Approximate values from a learned model for real and hypothetical materials (not simulated directly):

an ML model of a learned potential gives Si-Mg-Ti-O glass (cation ratio Si:Mg:Ti = 49:46:5) a density of 2.62 g/cm³. an ML model of a learned potential gives germanium-antimony-tellurium glass (36 at.% Ge, 11 at.% Sb and 53 at.% Te) a density of 5.65 g/cm³.